Approximate values from a learned model for real and hypothetical materials (not calculations):

At the ML model of the study of adsorption in HSE06 (starting from r2SCAN's structures) level, FeMg3(111) in #221 shows an OH adsorption energy (HSE06) of -1.4 eV.

According to ML-RPBE, LaHf3O4(100) in #221 has a RPBE adsorption energy of N of -2.2 eV.

According to ML-RPBE, the (10-12) surface of YbAgSn in P63mc has a ΔE_OH* (RPBE) of -1.7 eV.

At the ML-RPBE level, Mg2Pt2Al3(310) in #12 shows a ΔE_OH* (RPBE) of -1.4 eV.

According to ML-RPBE, MgAgZn3(100) in #11 has a RPBE adsorption energy of S of -1.1 eV.

At the ML model of the study of adsorption in HSE06 (starting from r2SCAN's structures) level, RhPt2Cu(112) in #139 shows a CO adsorption energy (HSE06) of -2.0 eV.

According to ML-RPBE, Mo3PtN(110) in #221 has a RPBE adsorption energy of O of -1.2 eV.

According to an ML model of the study of adsorption in HSE06 (starting from r2SCAN's structures), CsSn2Nb3O10(102) in #26 has a H2O adsorption energy (HSE06) of -0.9 eV.